ML estimates for possibly hypothetical materials (not first-principles results):

When a PrHg(111) [Pm3̄m]/MnO₂(100) [P4₂/mnm] Schottky contact is calculated with ML-r2SCAN+rVV10 with HSE06 band edges (remark: this method failed a lab check; 4f levels left out), the electron barrier is 0.16 eV.
We ran ML-r2SCAN meta-GGA on a (101) slab of Nb₂PaH₆ (P4̄2₁m) and found that its surface energy is 1.34 J/m².
We ran ML-r2SCAN meta-GGA on Pt₄ZrSb (I4/mmm) and found that its formation energy is -0.78 eV per atom.
When amorphous La₀.₉Y₀.₁O₁.₅ deposited on GaN is calculated with ML-r2SCAN with hybrid band edges (remark: a learned potential made the glass; this method failed a lab check), the electron barrier is 1.67 eV.